Calculated results with some random noise added

Crystal & Symmetry & Case & Theory & Remark & Result \\
\hline
monoclinic HfO2 & - & Sn_Hf-V_Hf pair & approximate HSE06 & the host may rearrange around Sn_Hf–v_Hf(0); Sn_Hf–v_Hf can rearrange into a lower defect; the host may rearrange around v_Hf(0) & binding energy with pair and constituents neutral -0.82 eV \\
baddeleyite (ZrO2) & - & nearest-neighbour pair of substitutional Nb on the Zr site and the Zr vacancy & approximate HSE06 & v_Zr can rearrange into a lower defect & binding energy (attraction positive) for Nb_Zr(0) + v_Zr(-4) → Nb_Zr–v_Zr(-4) 0.53 eV \\
α-quartz SiO2 & - & S_O-F_i pair & approximate HSE06 & F_i can rearrange into a lower defect & defect-pair binding energy for S_O(+1) + F_i(0) → S_O–F_i(+1) 2.75 eV \\
4H-SiC & - & N on C's site next to P on C's site & approximate HSE06 & - & binding energy of the +2 complex -0.24 eV \\
MgO & - & +3 state of mobile interstitial Cr, rock-salt, unpaired electrons: 3 & approximate r2SCAN & 1 of the search's elastic bands or relaxations gave no result, which could hide a lower path; In r2SCAN a form with the displaced host atom further from the guest, or the host further rearranged, lies up to 0.8 eV below the lowest compact form & migration barrier (in all three dimensions) 1.44 eV \\
alpha-Al2O3 & R-3c & complex of one C atom in place of a host Al atom and interstitial O at nearest-neighbour separation & approximate HSE06 & C_Al–O_i(-7) is lower with its parts further apart; the host may rearrange around C_Al–O_i(-7); some electrons of C_Al–O_i(-7) may be the host's own; C_Al–O_i(-7) may not be converged; the host may rearrange around C_Al(-3) & pair binding energy at total charge -7 0.83 eV \\
wurtzite GaN & - & In on Ga's site next to Li on Ga's site & approximate HSE06 & - & 0/-1 charge-state transition energy above the VBM 0.44 eV \\
diamond cubic Si & Fd-3m & B_Si-In_Si pair & approximate HSE06 & - & thermodynamic charge transition level (-1/-2) from the valence band 0.5 eV \\
HfZrO4 & Pc & La occupying one Zr site with substitutional Al on the Hf site as its nearest neighbour, an ordered alloy & approximate HSE06 & the host may rearrange around Al_Hf–La_Zr(+1); a lower state of Al_Hf–La_Zr(+1) may be missing; Al_Hf–La_Zr can rearrange into a lower defect; the host may rearrange around La_Zr(+1) & binding energy associated with Al_Hf(0) + La_Zr(+1) → Al_Hf–La_Zr(+1) 1.5 eV \\
bixbyite In2O3 & Ia-3 & complex of C substituting for O and substitutional Ga on the In sublattice & approximate HSE06 & - & transition level above valence band (+4/+3) 2.24 eV \\
zinc-blende GaAs & F-43m & O on As's site & approximate HSE06 & the host may rearrange around O_As(-1) & transition level above valence band (+1/-1) 1.14 eV \\
BN & P63/mmc & mobile interstitial Au, q = -1, hexagonal & approximate r2SCAN & - & activation energy for migration (within the (0 0 1) plane) 0.16 eV \\